Compound & Symmetry & Method & Estimated energy band gap [eV] \\
\hline
Ca₃WO₆ (tricalcium tungstate) & P2₁/c & ML-HSE & 4.69 \\
FrAm₂Ta₃O₁₀ & P4/mmm & ML-HSE & 0.19 \\
Pb2SeBr2 & R-3m & ML-HSE06+D3 & 1.92 \\
Sr2CaPd3Sb4 & P-4m2 & ML-HSE & 0.00 \\